amorphous zirconium tantalum zinc bismuth oxide (Ta/(Zr+Ta+Zn+Bi) = 0.29, Zn/(Zr+Ta+Zn+Bi) = 0.14, Bi/(Zr+Ta+Zn+Bi) = 0.11); ML-r²SCAN (remark: a learned potential made the glass); total dielectric constant (electronic + ionic): 22.3
Na4SO5 in P42/mmc, (211) surface; ML-r2SCAN+rVV10; E_vac − E_VBM: 3.74 eV
monoclinic PbBaLi2Cl6 in P21/c, monoclinic; ML-DD-r2SCANH with spin-orbit coupling; estimated band gap Eg: 6.22 eV
cubic rubidium hexachloroplumbate in Fm-3m, cubic; ML-HSE06; electronic part of the relative permittivity (εel): 3.01
monoclinic Sn5Ga3Ir8Ta8Li3 in Cm, monoclinic; ML-r²SCAN; modulus of rigidity (G): 88 GPa
rhombohedral Sr2Sb in R-3m, rhombohedral, migration of the strontium interstitial, path: the easiest; ML-r2SCAN+rVV10 on a learned potential's paths; migration barrier: 0.51 eV
orthorhombic SnZnIn in Fmmm, orthorhombic; ML-r²SCAN; estimated band gap Eg: 0.00 eV
Rh5AuAl4 in P4/mmm; ML-r²SCAN; formation energy from the elements: -0.93 eV/atom